Surrogate-model predictions

crystal; functional; work of separation (WoS) [J/m2]
bcc Nb(110)/perovskite Ti3AlN(110) junction; estimated r2SCAN+rVV10; 4.2
rhombohedral Bi2Te2Se(0001)/cubic Bi2Sn2O7(110) junction; estimated r2SCAN+rVV10; 0.2
Fd-3m Si(100) on Fm-3m RbI(110); estimated r2SCAN+rVV10; 0.4
perovskite YCrO3(110)/orthorhombic YAlO3(110) junction; estimated r2SCAN+rVV10; 4.5